- K6In3B2SbS10 in P213: ML-HSE06 electronic part of the relative permittivity (ε_el) 4.09
- CaGa2C2 in P-3m1, C vacancy: ML-HSE06 (remark: further charges may be stable) (+1/0) CTL above the VBM 1.15 eV